Within an ML model of a learned potential, amorphous As36Ge22Se42 is found to have a density of 4.36 g/cm³.
Within ML-r²SCAN on a learned potential's paths, V_{Hg} migration in HgBa3S4 in R3m, No. 160 (ion charge: 2, path: the easiest) is found to have a migration barrier of 1.41 eV.
Within ML-r²SCAN+D3, glassy Sb13Se52S35 (remark: a learned potential made the glass) is found to have a predicted gap without tail states of 1.43 eV.
Ca2OS in Cc, No. 9 (at 300 K) was studied in ML-r²SCAN+rVV10, where its isotopically pure lattice thermal conductivity equals 4.8 W/(m K).
Within ML-r²SCAN+rVV10, Rb5NaO2Se in Pmma is found to have a predicted band gap of 1.26 eV.
ordered K0.625Rb1.875Na0.5ClO in Amm2, No. 38 was studied in ML-r²SCAN+rVV10, where its electron effective mass equals 0.45 m_e.
Within ML-r²SCAN, Ag alloyed with Pb (T = 650 K) is found to have a free energy of segregation to grain boundaries of -0.29 eV.
Within ML-HSE06, Ga on Zn's site in Zn2GaPF4 in I-4 (remark: further charges may be stable) is found to have a transition level above valence band (+1/0) of 2.54 eV.